# Machine-learning estimates for known or invented materials (not first-principles results)

Compound; Symmetry; Functional; Optical absorption edge at 1 μm⁻¹ (direct transitions only) [eV]
Na2ScSbSe4; P21, No. 4; ML-r²SCAN shifted to the HSE06 gap; 1.98
MgTi2SnO6; R3, No. 146; ML-r²SCAN+U shifted to the HSE06 gap; 3.01
KBaInP2; C2/m, No. 12; ML-r²SCAN+rVV10 shifted to the HSE06 gap; 1.51
CaPb(BO3)2; R-3, No. 148; ML-r²SCAN shifted to the HSE06 gap; 4.20
CeTlF6; P312; ML-r²SCAN+U shifted to the HSE06 gap; 2.56
MgZn3As2N6; Cmc21, No. 36; ML-r²SCAN shifted to the HSE06 gap; 3.34
CsLiB2C7N7; P4/mmm, No. 123; ML-r²SCAN shifted to the HSE06 gap; 4.12
La2OF4; P42/mnm, No. 136; ML-r²SCAN shifted to the HSE06 gap; 7.48
RbTlRuF6; I-4m2, No. 119; ML-r²SCAN shifted to the HSE06 gap; 2.90
RbNaThSc2Cl16; P-31c; ML-r²SCAN+rVV10 shifted to the HSE06 gap; 2.36
SrMn2GaF9; I-4m2; ML-r²SCAN+U shifted to the HSE06 gap; 6.00
YSbS; Pnma, No. 62; ML-r²SCAN shifted to the HSE06 gap; 1.03